A fitted model's guesses for materials that may not exist:

Formula; Symmetry; Case; Method; Remark; Result
Pu12Ag8Sn3Ge18Ru21; Cmcm, orthorhombic; -; ML-DFT-r2SCAN; -; plasma frequency 1.63 eV
non-crystalline Hf0.64Si0.2Te0.16O2; -; -; ML-r2SCAN with HSE06's shift; "a learned potential made the glass; this method failed a lab check"; estimated Tauc gap 4.49 eV
HfGeSe4S2; P-1; -; ML-DFT-r2SCAN; -; mean lattice thermal conductivity with one isotope of each element at 300 K by the Boltzmann equation in r2SCAN 2.08 W/(m K)
orthorhombic lead(II) oxide (100) with a rhombohedral SnSb2Te4 (0001) overlayer; -; -; ML-r2SCAN+rVV10 with HSE06 band edges; -; valence offset (film less substrate) 1.05 eV
non-crystalline B0.45Fe0.42Ta0.13; -; -; ML-DFT-r2SCAN; a learned potential made the glass; density 8.95 g/cm³
B in the Al matrix (T = 400 K); -; -; ML-DFT-r2SCAN; -; free energy of segregation to grain boundaries -0.88 eV
La2Mg12O15; P-4m2; -; ML-DFT-r2SCAN; -; mean electron mass 0.56 electron masses
Ir2CrB; Pnma; (010) surface; ML-DFT-r2SCAN; -; work function 4.80 eV
non-crystalline InSnZnOx (In:Sn:Zn = 68:20:12); -; -; ML-r2SCAN+rVV10; a learned potential made the glass; Young's modulus 111 GPa
Sr4Mg7SnI24; Pnma, orthorhombic; -; ML-DFT-r2SCAN; -; electronic permittivity by r2SCAN 4.04
Ca5Zn8As2Pd63; I4/mcm; -; ML-DFT-r2SCAN; -; estimated band gap 0.00 eV
lead hafnate–AgNbxSb1−xO3 (x = 0.25) heterointerface, strained to SrTiO3 (001); -; -; an ML model of a dielectric-dependent hybrid+SOC; this method failed a lab check; electron barrier from the first layer into the second -1.35 eV
RuNOF3; Aea2, orthorhombic; (102)-oriented surface; ML-r2SCAN+rVV10; -; ionization potential 7.82 eV
HfZrTiZn4SiN8; I-4, tetragonal; -; ML-DFT-r2SCAN; -; static permittivity 13.3
cubic calcium sulfide (100) with an orthorhombic YCuS2 (100) overlayer; -; -; ML-r2SCAN+rVV10 with HSE06 band edges; -; valence offset (film less substrate) 0.31 eV
HfAs; P63/mmc, hexagonal; (10-13)-oriented surface; ML-DFT-r2SCAN; -; adsorption energy of H by r2SCAN -1.27 eV